Estimates for ideal, clean interfaces

Formula  Functional  Remark  Interfacial work of separation [J m⁻²]
CoSi (100)/Bi4Se3 (0001) stack  surrogate r²SCAN+rVV10  -  0.92
Cmce CoGe2(110) on P21/c Ba2TiO4(001)  surrogate r²SCAN+rVV10  this method failed a lab check: work of separation  0.92
InAs (110)/CaMg2Bi2 (0001) stack  surrogate r²SCAN+rVV10  -  0.74
SrMnO3 (100)/SiS2 (010) stack  surrogate r²SCAN+rVV10  -  0.55
NbIr (100)/InGaN2 (010) [wurtzite (10-10)] stack  surrogate r²SCAN+rVV10  this method failed a lab check: work of separation  3.13
PtSn2 (111)/InS (100) stack  surrogate r²SCAN+rVV10  this method failed a lab check: work of separation  0.46
PrPt2 (111)/LaSn3 (110) stack  surrogate r²SCAN+rVV10  -  2.58
I41/a SrZnF4(112) on Fd-3m Si(111)  surrogate r²SCAN+rVV10  -  1.62
P63/mmc Ta4AlC3(0001) on I41/amd Sn(100)  surrogate r²SCAN+rVV10  -  3.01
Pm-3m ScAl3(111) on P4/nmm AcOCl(001)  surrogate r²SCAN+rVV10  this method failed a lab check: work of separation  0.33
Im-3m V(100) on P-3m1 CaMg2As2(10-11)  surrogate r²SCAN+rVV10  this method failed a lab check: work of separation  1.63
RhSi (100)/MgCu2 (100) stack  surrogate r²SCAN+rVV10  -  3.35
KAgO (110)/Te2O5 (001) stack  surrogate r²SCAN+rVV10  -  0.44
I4/mcm CuAl2(101) on Fm-3m Pt(111)  surrogate r²SCAN+rVV10  -  4.46
Ca(001) on Ti2N(110) (anti-rutile structure)  surrogate r²SCAN+rVV10  this method has passed no lab check, and failed one on pairs that react  1.83
Pm-3m NbIr3(110) on P213 RhSi(100)  surrogate r²SCAN+rVV10  -  4.49
Hf (0001)–FeSi-structured RhSi (001) interface  surrogate r²SCAN+rVV10  this method has passed no lab check, and failed one on pairs that react  4.03
HfB12 (111)/YAlO3 (110) stack  surrogate r²SCAN+rVV10  this method failed a lab check: work of separation  2.15
Cu3Au (111)–rock salt-structured LiF (001) interface  surrogate r²SCAN+rVV10  this method failed a lab check: a work of adhesion's change between two substrates  0.38
TiTe2 (0001)/GaP (111)A stack  surrogate r²SCAN+rVV10  this method failed a lab check: work of separation  0.5
Fddd TiSi2(010) on P4/mbm Mo3B2(110)  surrogate r²SCAN+rVV10  -  4.32
Ta2Si (101)/Ni (100) stack  surrogate r²SCAN+rVV10  -  4.66
Ce (001)–TiO2 (101) (rutile type) interface  surrogate r²SCAN+rVV10  this method failed a lab check: a work of adhesion's change between two substrates  2.45
Fm-3m CaTe(100) on F-43m NbRuSb(100)  surrogate r²SCAN+rVV10  -  1.39